Machine-learning estimates for known or invented materials:

formula, space group, system, method, remark, ionization potential (IP) [eV]
LaCdAsTe, #1, (-111) facet, ML-r2SCAN+rVV10, -, 4.71
BaBi3O4SeBr, #129, (001) facet, ML-r²SCAN, -, 5.50
ZrOS, #129, (001) facet, ML-r2SCAN+rVV10, -, 6.98
AgLi2SbS4, #31, (110) facet, ML-r²SCAN, -, 6.00
Ca3Co(CN)3, #176, (11-20) facet, ML-r2SCAN+rVV10, -, 2.51
PbFCl-type LaSF, -, (001) facet, ML-r²SCAN, -, 6.67
Na2SnSe2S, #36, (100) facet, ML-r2SCAN+rVV10, -, 5.37
Nd3YO6, #148, (21-34) facet, ML-r²SCAN, 4f levels left out, 4.33